Estimated by a model fitted to DFT

| Crystal | Space group | Case | Functional | Result |
|---|---|---|---|---|
| CaF2 | Fm-3m | Mo migration by the vacancy mechanism, fluorite-type, on Ca's site, paired with a vacancy of Ca, charge -2 | estimated DFT (r2SCAN) | migration barrier 2.16 eV |
| 4H-SiC | P63mc | O on Si's site next to S on C's site | estimated hybrid DFT (HSE06) | complex binding energy (energy cost of separating the pair) for O_Si′′ + S_C× → (O_Si-S_C)′′ 4.02 eV |